Surrogate-model predictions

1. HfO2 (space group P21/c), interstitial Mn atoms carrying total charge 0, monoclinic: surrogate r2SCAN migration barrier 2.69 eV